Predictions of a model fitted to DFT for materials that may not exist (not simulated directly).

When HfAl3 on AlSb(001) is calculated with ML-r²SCAN, the specific interface energy γ_i is 1.20 J m⁻².